Surrogate-model predictions

cubic gallium arsenide, interstitial cobalt atom paired with antimony replacing gallium | ML-HSE06 (remark: shallow levels aren't counted) | (+2/+3) thermodynamic transition level below the conduction band edge 0.33 eV
4H-SiC (P63mc), Be on C's site next to K on C's site | ML-HSE06 (remark: shallow levels aren't counted) | (−2/−1) thermodynamic transition level below the conduction band edge 0.85 eV
zircon-type hafnium silicate, tin replacing hafnium paired with sodium replacing hafnium | ML-estimated HSE06 (remark: shallow levels aren't counted) | (−3/−1) thermodynamic transition level below the conduction band edge 5.59 eV
α-SnO (P4/nmm), As on O's site next to Na on Sn's site | ML-estimated HSE06 (remark: shallow levels aren't counted) | (0/+1) thermodynamic transition level below the conduction band edge 0.34 eV
HfZrO4 (Pc), Cd on Zr's site next to N on O's site, an ordered alloy | ML-HSE06 (remark: shallow levels aren't counted) | (−1/+1) thermodynamic transition level below the conduction band edge 3.25 eV
θ-alumina (C2/m, No. 12), interstitial carbon atom paired with fluorine replacing oxygen | ML-predicted HSE06 (remark: shallow levels aren't counted) | (+2/+3) thermodynamic transition level below the conduction band edge 5.45 eV
2H-molybdenum disulfide (P6₃/mmc, No. 194), zirconium replacing molybdenum paired with niobium replacing molybdenum | ML-predicted HSE06 (remark: shallow levels aren't counted) | (−2/−1) thermodynamic transition level below the conduction band edge 1.24 eV
monoclinic ZrO2 (P21/c), Si on Zr's site next to interstitial Cu | ML-estimated HSE06 (remark: shallow levels aren't counted) | (+1/+2) thermodynamic transition level below the conduction band edge 2.71 eV
cubic carbon (Fd-3m, No. 227), interstitial nickel atom paired with sulfur at a substitutional site | estimated HSE06 (remark: shallow levels aren't counted) | (−2/−1) thermodynamic transition level below the conduction band edge 0.11 eV
2H-tungsten diselenide (P6₃/mmc, No. 194), barium replacing tungsten paired with silver replacing tungsten | ML-predicted HSE06 (remark: shallow levels aren't counted) | (−3/−2) thermodynamic transition level below the conduction band edge 0.14 eV
zinc-blende indium phosphide (F-43m, No. 216), interstitial carbon atom paired with an interstitial beryllium atom | ML-estimated HSE06 (remark: shallow levels aren't counted) | (0/+1) thermodynamic transition level below the conduction band edge 0.36 eV
α-quartz silica, silicon self-interstitial paired with a vacancy on the oxygen sublattice | estimated HSE06 (remark: shallow levels aren't counted) | (+1/+2) thermodynamic transition level below the conduction band edge 4.43 eV
beta-Ga2O3 (C2/m), Zr on Ga's site next to interstitial N | ML-predicted HSE06 (remark: shallow levels aren't counted) | (+1/+2) thermodynamic transition level below the conduction band edge 2.36 eV
wurtzite aluminum nitride, interstitial chromium atom paired with an interstitial chromium atom | ML-estimated HSE06 (remark: shallow levels aren't counted) | (+1/+2) thermodynamic transition level below the conduction band edge 2.58 eV
cubic indium oxide, beryllium replacing indium paired with boron replacing indium | surrogate HSE06 (remark: shallow levels aren't counted) | (+1/+2) thermodynamic transition level below the conduction band edge 2.02 eV
rutile titanium dioxide, sulfur replacing oxygen paired with gallium replacing oxygen | surrogate HSE06 (remark: shallow levels aren't counted) | (+5/+7) thermodynamic transition level below the conduction band edge 2.08 eV
cubic boron arsenide, tantalum replacing boron paired with beryllium replacing boron | estimated HSE06 (remark: shallow levels aren't counted) | (0/+1) thermodynamic transition level below the conduction band edge 0.75 eV